Estimates from a network trained on simulations for real and hypothetical materials:

## P2_12_12_1 BaSiO3(001)/Pm-3m BaSnO3(100)
ML-r2SCAN+rVV10 with HSE06 band edges results
valence band offset of BaSiO3 with respect to BaSnO3: -0.52 eV